Compound & Space group & Method & Predicted energy gap [eV] \\
\hline
Sr3In4Ag12Au & R-3m & ML-DFT (r2SCAN) & 0.00 \\